Approximate values: calculated results with some random noise added.

The entry for the Ge/Ge0.75Si0.25 heterojunction, pseudomorphic on Si0.125Ge0.875(001) records the approximate HSE06 + spin-orbit coupling CBO (Si0.25Ge0.75 relative to Ge) as about 0.2 eV.
The CBO (In0.6875Al0.3125As0.6875P0.3125 relative to In0.9375Ga0.0625As0.1875P0.8125) that approximate HSE06 + spin-orbit coupling assigns to the In0.9375Ga0.0625As0.1875P0.8125/In0.6875Al0.3125As0.6875P0.3125 heterojunction, pseudomorphic on InP(001) is 0.39 eV.
For a system consisting of vacancy-mediated N diffusion on the O sublattice in α-quartz germania (q=+1) (remark: r2SCAN's barrier changed by -0.34 eV from the smaller supercell to the larger, so it may not be converged in the cell's size; In r2SCAN a form with the empty site further from the guest, or the host further rearranged, lies up to 1.4 eV below the lowest compact form; The r2SCAN search in 243 sites also met a path whose top is at only about 2.0 eV), the approximate HSE06 migration barrier for 3D percolation is 3.0 eV.
At the approximate r²SCAN level, the Eb (solute–vacancy, positive = attractive) for vacancy-mediated Sn diffusion on the Ru sublattice in hcp ruthenium is about 0.63 eV.
Checked the approximate r2SCAN+rVV10 with HSE06 band edges VBO (CdI2 relative to In2Se3-tet) for an In2Se3-tet/CdI2 van der Waals heterostructure (remark: this method failed a lab check: barrier for holes) and got -1.3 eV.
Approximate HSE06 + spin-orbit coupling | In0.375Ga0.625As0.125P0.875/Al0.875Ga0.125As on GaAs(001) | CBO (Al0.875Ga0.125As relative to In0.375Ga0.625As0.125P0.875) | about -0.07 eV
Within approximate r²SCAN, the ΔE_seg (deepest site) for Ni with S in solid solution (550 K) comes to about -1.81 eV.
The approximate r²SCAN prediction for the migration barrier along [0 0 1] of La interstitial migration in orthorhombic disilicon dinitride oxide (q=+3) is about 1.69 eV.
At the approximate r²SCAN level, the metastable (−3/−2) triple acceptor level above the valence band for a vacancy on the Si sublattice (VSi) in hafnon (hafnium silicate) (remark: v_Si can rearrange into a lower defect) is about 1.83 eV.
The (+4/+6) transition level above the valence band obtained with approximate HSE06 for a defect pair of H at an interstitial site and a N atom occupying an O lattice site (H_i–N_O) in ferroelectric orthorhombic hafnia (remark: the host may rearrange around N_O–H_i(+6); N_O–H_i(+6) may not be converged) is about 1.26 eV.
Estimated E(solute at interface) − E(solute in bulk GaN) for In in place of Al or Ga at the interface of AlN on GaN(0001) (2.85×10¹⁴ per cm²) (approximate HSE06): about -0.08 eV.
The predicted VBO (PdS2 relative to In2Se3-oct) for an In2Se3-oct/PdS2 van der Waals heterostructure (remark: this method failed a lab check: barrier for holes), using approximate r2SCAN+rVV10 with HSE06 band edges, is 0.7 eV.
System: a defect pair of a P atom occupying a N lattice site and a Ge atom occupying a Ga lattice site (PN–GeGa) in hexagonal gallium nitride; functional: approximate r²SCAN; lowest energy found at a separation of 4.54 Å relative to the nearest-neighbor pair (charge state +1): about 0.12 eV.
What does approximate r²SCAN give for the (+1/+2) double donor level above the valence band of B on Si's site next to N on O's site in Si2N2O (Cmc21)? 0.01 eV.
Based on approximate r2SCAN with hybrid band edges, the hole injection barrier for a GaN channel with an a-Hf0.7Ga0.3O1.85 dielectric (remark: a learned potential made the glass) is estimated at 1.25 eV.
The entry for N in Al at 700 K records the approximate r²SCAN free energy of grain boundary segregation as -0.09 eV.
The approximate PBE0 data give the (−2/0) transition level above the valence band for a defect pair of a Mg atom occupying an Al lattice site and a Cl atom occupying an O lattice site (MgAl–ClO) in alpha-aluminum oxide (remark: Cl_O–Mg_Al(-2) has rearranged away from the named sites; the host may rearrange around Cl_O–Mg_Al(-2); at or just beyond a band edge in HSE06) as about 8.6 eV.
